# ML estimates for possibly hypothetical materials

formula	method	remark	work of separation [J/m²]
P21/m TaSe3(001) on R-3m B(11-20), fit 2	ML-r2SCAN+rVV10	this method failed a lab check	1.45
film of Ta2Se3(10-1) on SrF(100) [Fm-3m]	ML-r2SCAN+rVV10	this method failed a lab check	0.97
Im-3m W(110) on I-42d CuInS2(101)	ML-r2SCAN+rVV10	this method failed a lab check	2.62
film of NdOBr(001) on CsCuO(100)	ML-r2SCAN+rVV10	this method failed a lab check	0.22
film of bcc W(110) on RbHoSe2(0001)	ML-r2SCAN+rVV10	this method failed a lab check	0.37
F-43m GaP(100) on P43212 ZnP2(001)	ML-r2SCAN+rVV10	this method failed a lab check	1.02
film of Na(110) on Ta5Ge3(101)	ML-r2SCAN+rVV10	this method failed a lab check	1.30
film of ScPt3(110) on Ba2ZrS4(001)	ML-r2SCAN+rVV10	this method failed a lab check	1.73
film of PdTe(10-10) on NbB2(10-11)	ML-r2SCAN+rVV10	this method failed a lab check	1.46
film of Lu2SiO5(20-1) on LaBr3(10-10)	ML-r2SCAN+rVV10	this method failed a lab check	0.54
film of Ta5N6(0001) on PrB6(111)	ML-r2SCAN+rVV10	this method failed a lab check	2.18
film of HfMo2(111) on Si(111)	ML-r2SCAN+rVV10	this method failed a lab check	4.47